Estimates from a network trained on simulations for possibly hypothetical materials (not first-principles results):

ML-r2SCAN+rVV10 run on BiPtSn (R-3m, rhombohedral) finished: cohesive energy with spin-orbit coupling = 3.93 eV/atom
ML-r2SCAN+rVV10 run on Zn3HgGe2Se2 (P-1) finished: cohesive energy with spin-orbit coupling = 2.58 eV/atom
ML-r2SCAN run on Hf4MnCo9Ag4 (C2/m) finished: cohesive energy with spin-orbit coupling = 4.56 eV/atom
ML-r2SCAN run on Ge4IrNi3Y2 (P-4m2, tetragonal) finished: cohesive energy with spin-orbit coupling = 5.11 eV/atom
ML-r2SCAN run on Al2AuRh2Sc2 (R-3m, rhombohedral) finished: cohesive energy with spin-orbit coupling = 5.08 eV/atom
ML-r2SCAN run on BaBiO6Tl (P312, trigonal) finished: cohesive energy with spin-orbit coupling = 3.67 eV/atom
ML-r2SCAN run on CuLaPt2Si (I4mm, tetragonal) finished: cohesive energy with spin-orbit coupling = 5.50 eV/atom
ML-r2SCAN run on CCuTa2 (P63/mmc, hexagonal) finished: cohesive energy with spin-orbit coupling = 6.92 eV/atom
ML-r2SCAN run on Au10LaSr (R-3m, rhombohedral) finished: cohesive energy with spin-orbit coupling = 3.95 eV/atom
ML-r2SCAN run on Y6Te2O (C2/m) finished: cohesive energy with spin-orbit coupling = 4.92 eV/atom
ML-r2SCAN+rVV10 run on Ba2InBiSb (P21/m) finished: cohesive energy with spin-orbit coupling = 3.25 eV/atom
ML-r2SCAN+rVV10 run on S5Ti (Cmcm, orthorhombic) finished: cohesive energy with spin-orbit coupling = 4.10 eV/atom
ML-r2SCAN run on Ag4AlGa8Mg4Pd2 (Fm-3m, cubic) finished: cohesive energy with spin-orbit coupling = 2.94 eV/atom
ML-r2SCAN run on La2Cu12P7 (P-3) finished: cohesive energy with spin-orbit coupling = 4.19 eV/atom
ML-r2SCAN run on Bi3S6Y (C2/m, monoclinic) finished: cohesive energy with spin-orbit coupling = 3.50 eV/atom
ML-r2SCAN+rVV10 run on LiSn2Sb3 (P-3m1) finished: cohesive energy with spin-orbit coupling = 2.81 eV/atom